Estimates from a network trained on simulations for materials that may not exist (not first-principles results):

When the c-BN(001)/VGe2 interface is calculated with ML-r2SCAN with HSE06 band edges (remark: this method failed a lab check), the Schottky barrier Φ_n is 3.10 eV.